A fitted model's guesses (not calculations):

ML-r2SCAN gives the Y2Ti2Mg (201) surface (space group No. 127) a surface energy of 1.17 J/m².
ML-r2SCAN+rVV10 predicts that MgCa5Te6 (space group No. 12) has a hole mass of 0.64 m_e.
ML-r2SCAN gives the Ag3TaSe2S2 (110) surface (space group No. 216) an ionization energy of 4.94 eV.
ML-HSE06 + spin-orbit coupling predicts that the Zn0.25Mg0.75S–ZnS0.625Se0.375 heterointerface grown on GaAs0.5P0.5(110) (remark: this method failed a lab check) has an electron barrier from the first layer into the second of -0.37 eV.